These calculated values have been blurred a little, so none is exact.

If approximate HSE06 is used for Y on Hf's site next to interstitial F in monoclinic HfO2 (P21/c) (remark: Y_Hf–F_i(0) can rearrange into a lower defect; the host may rearrange around Y_Hf–F_i(0); Y_Hf–F_i can rearrange into a lower defect; the host may rearrange around F_i(0); F_i can rearrange into a lower defect), the resulting E_b for neutral defects (positive if bound) is about 0.73 eV.
The value we adopt for the approximate HSE06 E_b for neutral defects (positive if bound) of an Al atom occupying a Hf lattice site paired with a Sr atom occupying a Hf lattice site (AlHf–SrHf) in monoclinic HfO2 (remark: the host may rearrange around Al_Hf–Sr_Hf(0); the host may rearrange around Sr_Hf(0)) is about 1.69 eV.
Turning to Sn on Si's site next to interstitial N in diamond cubic Si (Fd-3m), the approximate HSE06 E_b for neutral defects (positive if bound) amounts to about -0.10 eV.
The approximate HSE06 number for the E_b for neutral defects (positive if bound) of an Al atom occupying a Si lattice site paired with an O vacancy (AlSi–VO) in sinoite (Si2N2O) is 1.9 eV.
Entry for a Ga-on-As antisite paired with the H interstitial (Ga_As–H_i) in zinc-blende GaAs (F-43m): approximate HSE06 E_b for neutral defects (positive if bound) = about 2.1 eV.
The short answer is that the approximate HSE06 E_b for neutral defects (positive if bound) for B on Si's site next to interstitial Ni in diamond cubic Si (Fd-3m) is about 1.01 eV.
If approximate HSE06 is used for a Sn atom occupying an In lattice site paired with the H interstitial (Sn_In–H_i) in bixbyite In2O3, the resulting E_b for neutral defects (positive if bound) is -0.16 eV.
Modelling Hf on Si's site next to a vacancy of Si in alpha-quartz SiO2 (P3221) (remark: Hf_Si–v_Si can rearrange into a lower defect) with approximate HSE06, one finds that the E_b for neutral defects (positive if bound) is 3.13 eV.
The approximate HSE06 data give the E_b for neutral defects (positive if bound) for a substitutional Al atom paired with a substitutional As atom (AlGe–AsGe) in alpha-Ge as 1.31 eV.
